Machine-learning estimates for materials that may not exist (not first-principles results).

When Ga3 Se2 (space group #156) is calculated with ML-r2SCAN+rVV10, the estimated band gap is 0.00 eV.
We ran ML-r2SCAN on the (001) facet of Cd1 Li2 S4 Si1 (space group #121) (from the bulk band edges) and found that its ionization energy is 5.25 eV.